{"compound": "tetragonal ordered HfGe0.5Si0.5(001) surface", "space_group": "#99", "method": "an ML model of the study of adsorption in HSE06+D4 (starting from r2SCAN's structures)", "adsorption energy of Cl by HSE06+D4 [eV]": -1.26}
{"compound": "monoclinic Mo2As3N(010) surface", "space_group": "#8", "method": "an ML model of the study of adsorption in HSE06 (starting from r2SCAN's structures)", "adsorption energy of H by HSE06 [eV]": -0.78}
{"compound": "monoclinic In8AlB3I16(100) surface", "space_group": "#15", "method": "ML-r2SCAN", "adsorption energy of CH3 by r2SCAN [eV]": 1.24}
{"compound": "V3Cr9Si4", "space_group": "Pm", "system": "(001) surface", "method": "ML-RPBE", "adsorption energy of N by RPBE [eV]": -2.07}
{"compound": "orthorhombic Be3Pt5(221) surface", "space_group": "#65", "method": "an ML model of the study of adsorption in HSE06 (starting from r2SCAN's structures)", "adsorption energy of CH3 by HSE06 [eV]": 0.31}
{"compound": "cubic Ni3Ge7(211) surface", "space_group": "#229", "method": "ML-RPBE", "adsorption energy of O by RPBE [eV]": 0.52}
{"compound": "monoclinic Ni5Pr2C4(001) surface", "space_group": "#12", "method": "ML-r2SCAN", "adsorption energy of NH3 by r2SCAN [eV]": -1.02}
{"compound": "tetragonal BiAlMnBaAs(110) surface", "space_group": "#107", "method": "an ML model of the study of adsorption in HSE06+D4 (starting from r2SCAN+rVV10's structures)", "adsorption energy of S by HSE06+D4 [eV]": -1.63}
{"compound": "trigonal Hf3CPN(10-13) surface", "space_group": "#164", "method": "ML-r2SCAN", "adsorption energy of OH by r2SCAN [eV]": -2.46}
{"compound": "monoclinic AgGaSeO(010) surface", "space_group": "#15", "method": "ML-r2SCAN", "adsorption energy of H by r2SCAN [eV]": 0.57}
{"compound": "rhombohedral SmBaO3(10-14) surface", "space_group": "#167", "method": "ML-RPBE", "adsorption energy of S by RPBE [eV]": -0.40}
{"compound": "orthorhombic ZrSrSi(011) surface", "space_group": "#71", "method": "ML-r2SCAN", "adsorption energy of N by r2SCAN [eV]": -2.34}
{"compound": "tetragonal TcTi3C4(001) surface", "space_group": "#139", "method": "ML-RPBE", "adsorption energy of H by RPBE [eV]": 0.01}
{"compound": "orthorhombic AlTi4C2(010) surface", "space_group": "#63", "method": "an ML model of the study of adsorption in HSE06+D4 (starting from r2SCAN's structures)", "adsorption energy of OH by HSE06+D4 [eV]": -2.34}
{"compound": "trigonal Zr2TiC3(10-12) surface", "space_group": "#164", "method": "an ML model of the study of adsorption in HSE06+D4 (starting from r2SCAN's structures)", "adsorption energy of OH by HSE06+D4 [eV]": -0.29}
{"compound": "tetragonal Al2Mn(110) surface", "space_group": "#140", "method": "ML-r2SCAN", "adsorption energy of H by r2SCAN [eV]": -0.36}
{"compound": "hexagonal Mg2Th7Ca6N9(0001) surface", "space_group": "#174", "method": "ML-RPBE", "adsorption energy of H by RPBE [eV]": -0.84}
{"compound": "tetragonal GaAgTi2(103) surface", "space_group": "#123", "method": "ML-RPBE", "adsorption energy of H by RPBE [eV]": -0.66}
{"compound": "cubic IrTa(111) surface", "space_group": "#225", "method": "ML-BEEF-vdW, on RPBE's structures", "adsorption energy of CO by BEEF-vdW [eV]": -1.93}
{"compound": "Cs3SnSe3", "space_group": "C2/c", "system": "(10-1) surface", "method": "an ML model of the study of adsorption in HSE06 (starting from r2SCAN's structures)", "adsorption energy of CO by HSE06 [eV]": -0.16}
{"compound": "trigonal V3NaN4(10-10) surface", "space_group": "#164", "method": "ML-r2SCAN", "adsorption energy of H by r2SCAN [eV]": -0.68}
{"compound": "tetragonal FeMo4Nb5(001) surface", "space_group": "#123", "method": "ML-r2SCAN", "adsorption energy of N by r2SCAN [eV]": -2.61}
{"compound": "Mg2(SO4)S", "space_group": "P-1", "system": "(11-2) surface", "method": "an ML model of the study of adsorption in HSE06 (starting from r2SCAN's structures)", "adsorption energy of S by HSE06 [eV]": 0.73}
{"compound": "orthorhombic In4RaBa3(131) surface", "space_group": "#38", "method": "ML-r2SCAN", "adsorption energy of F by r2SCAN [eV]": -2.80}
{"compound": "tetragonal RhPt5Pd2(103) surface", "space_group": "#136", "method": "ML-RPBE", "adsorption energy of S by RPBE [eV]": -1.69}
{"compound": "tetragonal Au2NbMo2(001) surface", "space_group": "#139", "method": "an ML model of the study of adsorption in HSE06 (starting from r2SCAN's structures)", "adsorption energy of CH3 by HSE06 [eV]": 0.93}
{"compound": "PtS", "space_group": "R-3m", "system": "(0001) surface", "method": "an ML model of the study of adsorption in HSE06 (starting from r2SCAN+rVV10's structures)", "adsorption energy of CO by HSE06 [eV]": -0.23}
{"compound": "Fe3PdP2", "space_group": "Pmc21", "system": "(010) surface", "method": "ML-r2SCAN", "adsorption energy of CH3 by r2SCAN [eV]": 0.35}
{"compound": "monoclinic Be5HgI12(010) surface", "space_group": "#13", "method": "ML-r2SCAN", "adsorption energy of H2O by r2SCAN [eV]": -0.72}
{"compound": "trigonal Mo(0001) surface", "space_group": "#162", "method": "ML-RPBE", "adsorption energy of O by RPBE [eV]": -1.35}
{"compound": "tetragonal NiHfP2(102) surface", "space_group": "#129", "method": "an ML model of the study of adsorption in HSE06 (starting from r2SCAN's structures)", "adsorption energy of Cl by HSE06 [eV]": -1.83}
{"compound": "monoclinic Zr4Ti5N10(20-1) surface", "space_group": "#12", "method": "ML-RPBE", "adsorption energy of O by RPBE [eV]": -0.38}